Provenance: each value below was estimated by a machine-learned model emulating the named method, and none was calculated or measured. Some random noise has been added.

For the Li_Si-Au_Si complex in Si, ML-predicted HSE06 gives the pair binding energy (neutral pair from neutral constituents, energy released on pairing) as about 1.3 eV.
For a system consisting of a complex of titanium at an interstitial site and zirconium at an interstitial site in cubic diamond (C), the ML-predicted HSE06 E<sub>bind</sub> (positive if bound) for neutral defects is about 5.87 eV.
Going by ML-predicted r2SCAN+rVV10, the relaxed interfacial work of separation for a layer of W(110) on a substrate of Ti2N(111) with 5.2 H atoms per square nanometre sandwiched between them (remark: this method has passed no lab check, and failed one on pairs that react) should be 2.87 J/m2.
According to ML-predicted HSE06, the association energy (neutral pair from neutral constituents, energy released on pairing) for an Au–Pt defect pair (Au$_{i}$–Pt$_{Si}$) in zinc-blende Si$_{0.5}$Ge$_{0.5}$ (atomically ordered alloy) equals 1.8 eV.
Turning to the defect in diamond cubic Si (Fd-3m) made by adding an extra C atom between lattice sites to the B3V cluster, the ML-predicted HSE06 interstitial trapping energy (energy before capture minus energy after, neutral charge states throughout) amounts to 3.6 eV.
